Neural-network predictions for materials that may not exist.

Cu3Nb on amorphous HfO2 by ML-r²SCAN (remark: a learned potential made the glass) -> work of adhesion Wad for rigid separation 1.47 J/m^2
interface between largely disordered CaTi and a-Al2O3, interfacial oxygen 4.5 nm⁻² by ML-r²SCAN (remark: a learned potential made the glass) -> work of adhesion Wad for rigid separation 3.14 J/m^2
interface between crystalline Ir3Au and a-Al2O3, interfacial oxygen 4.5 nm⁻² by ML-r²SCAN (remark: a learned potential made the glass) -> work of adhesion Wad for rigid separation 1.55 J/m^2
interface between crystalline Ta3MoC4 and a-ZrO2 by ML-r²SCAN (remark: a learned potential made the glass) -> work of adhesion Wad for rigid separation 1.95 J/m^2
interface between crystalline TaVN2 and a-Al2O3, interfacial oxygen 7 nm⁻² by ML-r²SCAN (remark: a learned potential made the glass) -> work of adhesion Wad for rigid separation 3.32 J/m^2
interface between CaTa and a-ZrO2, interfacial oxygen 2 nm⁻² by ML-r²SCAN (remark: a learned potential made the glass) -> work of adhesion Wad for rigid separation 3.58 J/m^2
interface between BeZr and a-HfO2, interfacial oxygen 7 nm⁻² by ML-r²SCAN (remark: a learned potential made the glass) -> work of adhesion Wad for rigid separation 3.23 J/m^2
interface between Os3Co and a-SiO2 by ML-r²SCAN (remark: a learned potential made the glass) -> work of adhesion Wad for rigid separation 0.87 J/m^2
Co3Ba on amorphous HfO2 by ML-r²SCAN (remark: a learned potential made the glass) -> work of adhesion Wad for rigid separation 1.93 J/m^2
interface between crystalline CuMoC2 and a-ZrO2, interfacial oxygen 2 nm⁻² by ML-r²SCAN (remark: a learned potential made the glass) -> work of adhesion Wad for rigid separation 2.95 J/m^2
interface between Ir3Sc and a-Al2O3, interfacial oxygen 7 nm⁻² by ML-r²SCAN (remark: a learned potential made the glass) -> work of adhesion Wad for rigid separation 2.96 J/m^2
interface between crystalline Nb3ZrN4 and a-HfO2 by ML-r²SCAN (remark: a learned potential made the glass) -> work of adhesion Wad for rigid separation 2.09 J/m^2
interface between BeRu and a-Al2O3 by ML-r²SCAN (remark: a learned potential made the glass) -> work of adhesion Wad for rigid separation 2.46 J/m^2
interface between crystalline Nb3YC4 and a-Al2O3 by ML-r²SCAN (remark: a learned potential made the glass) -> work of adhesion Wad for rigid separation 1.94 J/m^2
interface between HfTi and a-SiO2 by ML-r²SCAN (remark: a learned potential made the glass) -> work of adhesion Wad for rigid separation 3.51 J/m^2
crystalline Hf3VN4 on amorphous ZrO2 by ML-r²SCAN (remark: a learned potential made the glass) -> work of adhesion Wad for rigid separation 2.88 J/m^2
interface between BaSi3 and a-ZrO2 by ML-r²SCAN (remark: a learned potential made the glass) -> work of adhesion Wad for rigid separation 1.57 J/m^2
Cd3Ta on amorphous HfSiO4 by ML-r²SCAN (remark: a learned potential made the glass) -> work of adhesion Wad for rigid separation 0.45 J/m^2
interface between IrCd and a-HfO2 by ML-r²SCAN (remark: a learned potential made the glass) -> work of adhesion Wad for rigid separation 0.87 J/m^2
Sr3Mo on amorphous HfO2 by ML-r²SCAN (remark: a learned potential made the glass) -> work of adhesion Wad for rigid separation 2.67 J/m^2
interface between Pt3In and a-ZrO2 by ML-r²SCAN (remark: a learned potential made the glass) -> work of adhesion Wad for rigid separation 1.22 J/m^2
AlV on amorphous ZrO2 by ML-r²SCAN (remark: a learned potential made the glass) -> work of adhesion Wad for rigid separation 2.20 J/m^2
interface between Ti3Sr and a-Al2O3, interfacial oxygen 7 nm⁻² by ML-r²SCAN (remark: a learned potential made the glass) -> work of adhesion Wad for rigid separation 2.25 J/m^2
interface between Co3Ag and a-HfO2 by ML-r²SCAN (remark: a learned potential made the glass) -> work of adhesion Wad for rigid separation 0.85 J/m^2
interface between largely disordered HfBe and a-Al2O3 by ML-r²SCAN (remark: a learned potential made the glass) -> work of adhesion Wad for rigid separation 4.11 J/m^2
interface between RhIr and a-ZrO2 by ML-r²SCAN (remark: a learned potential made the glass) -> work of adhesion Wad for rigid separation 1.84 J/m^2
interface between crystalline Nb3WC4 and a-HfO2 by ML-r²SCAN (remark: a learned potential made the glass) -> work of adhesion Wad for rigid separation 1.57 J/m^2
interface between Zn3Al and a-HfSiO4 by ML-r²SCAN (remark: a learned potential made the glass) -> work of adhesion Wad for rigid separation 0.69 J/m^2
interface between crystalline HfTiN2 and a-ZrO2 by ML-r²SCAN (remark: a learned potential made the glass) -> work of adhesion Wad for rigid separation 2.58 J/m^2
interface between Pt3Mg and a-SiO2 by ML-r²SCAN (remark: a learned potential made the glass) -> work of adhesion Wad for rigid separation 1.05 J/m^2
interface between HfRu and a-SiO2 by ML-r²SCAN (remark: a learned potential made the glass) -> work of adhesion Wad for rigid separation 2.29 J/m^2
interface between CaSb and a-Al2O3 by ML-r²SCAN (remark: a learned potential made the glass) -> work of adhesion Wad for rigid separation 1.63 J/m^2